# Properties predicted by machine learning for real and hypothetical materials (not first-principles results)

We ran ML-HSE06 on a (103)-oriented ordered Cs1.2K1.8MoN3 surface (space group P1, #1) (from the bulk band edges) and found that its ionization potential is 2.49 eV. When WMnSr2O6 (space group Fm-3m, #225) is calculated with ML-r2SCAN+U, the predicted band gap is 2.17 eV. When a (001)-oriented Mo3NaO2N2 surface (space group P2_1/m, #11) is calculated with ML-RPBE, the adsorption energy of S by RPBE is -1.08 eV. When glassy SiAlOxNy (Si:Al = 76:24, O:N = 80:20) is calculated with ML-HSE06 (remark: a learned potential made the glass), the predicted gap with tail states is 4.98 eV. We ran ML-r2SCAN on SiCoSe2 (space group Cmcm, #63) and found that its shear modulus is 18.1 GPa. We ran ML-r2SCAN on a (011)-oriented AlPt2Ca2 surface (space group Immm, #71) and found that its work function is 2.97 eV. We ran ML-r2SCAN on the (101) surface of Zn3O(OH)4 (space group Pnma) and found that its ionization potential is 5.39 eV. We ran ML-r2SCAN on amorphous Co78Ta13B9 (remark: a learned potential made the glass; the modulus is about 15% above a fully relaxed glass's) and found that its Young's modulus is 169 GPa. We ran ML-HSE06 on Cl on S's site in Ca2SiS4 (space group Pnma) (remark: further charges may be stable) and found that its transition level above valence band (+1/0) is 2.89 eV. We ran ML-r2SCAN on Ge(110) contacted by Rh2P and found that its interface energy is 0.69 J/m². When In0.625Al0.375P/Al0.875Ga0.125As on InP(110) is calculated with ML-HSE06 + SOC (remark: this method failed a lab check), the electron barrier from the first layer into the second is 0.13 eV. We ran an ML model of a learned potential on glassy Ga0.08Si0.45As0.26Sb0.13Te0.08 and found that its density is 4.44 g/cm³. When interstitial O in kieserite-type ZnSeO4·H2O is calculated with ML-HSE06 (remark: further charges may be stable), the transition level above valence band (0/-1) is 2.95 eV. We ran ML-r2SCAN on ZnBa4Si3 (space group Pmm2, #25) and found that its shear modulus is 17.2 GPa. We ran ML-r2SCAN on NpPtRb2O6 (space group I4/mmm, #139) (temperature: 300 K) and found that its isotopically pure lattice thermal conductivity is 5.8 W/(m K). We ran ML-PBEsol on MnCrO4 (space group P2/c) and found that its resistivity at 300 K is 84 μΩ cm. When SiGe(001) contacted by MgPd is calculated with ML-r2SCAN with HSE06 band edges (remark: this method failed a lab check), the electron barrier is 0.65 eV. We ran ML-r2SCAN+rVV10 with HSE06 band edges on Ni(111) on CaF2(110) (fluorite structure) and found that its electron barrier is 4.37 eV. We ran an ML model of a learned potential on glassy SiLaTiOxNy (Si:La:Ti = 59:36:5, O:N = 60:40) and found that its density is 4.36 g/cm³. We ran ML-r2SCAN on TaCuGeOF9 (space group P-1) and found that its static dielectric constant is 6.46. We ran ML-r2SCAN+rVV10 with HSE06 band edges on the interface between Re(0001) and MgAl2O4(001) and found that its electron barrier is 3.29 eV. When the In0.3125Al0.6875As0.9375Sb0.0625–GaAs1−xPx (x = 0.1875) heterointerface on a (001) Al0.625Ga0.375P substrate is calculated with ML-HSE06 + SOC (remark: this method failed a lab check), the electron barrier from the first layer into the second is 0.45 eV. When a film of hexagonal Yb3Si5(10-10) on cubic GaP(110) is calculated with ML-r2SCAN+rVV10 with HSE06 band edges (remark: this method failed a lab check), the electron barrier is 1.27 eV. When two-layer POF3 is calculated with ML-r2SCAN+rVV10 (remark: this method failed a lab check), the work of separation is 0.145 J/m². We ran ML-r2SCAN+rVV10 on InLiRb2Cl6 (space group Cm, #8) and found that its electron effective mass is 0.70 m_e. We ran ML-r2SCAN+rVV10 with HSE06 band edges on the interface between Cu(001) and HfGeO4(112) and found that its electron barrier is 2.85 eV. We ran ML-r2SCAN+rVV10 with HSE06 band edges on trigonal CaMg2As2(0001) grown on cubic CeO2(111) and found that its valence offset (film less substrate) is 2.63 eV. When Au2Rh6CrZn4 (space group R3m, #160) is calculated with ML-r2SCAN, the bulk modulus is 189 GPa. When glassy B0.79La0.21O1.5 is calculated with ML-r2SCAN+rVV10 (remark: a learned potential made the glass), the formation energy is -2.87 eV/atom. We ran ML-r2SCAN+U on Cu2BeO3 (space group P-421c) and found that its shear modulus is 57 GPa. We ran ML-r2SCAN with HSE06 band edges on AlN(0001) contacted by NbRh (remark: this method failed a lab check) and found that its electron barrier is 2.87 eV. We ran ML-r2SCAN+rVV10 on glassy Zr0.63Si0.37O2 (remark: a learned potential made the glass) and found that its density is 4.26 g/cm³.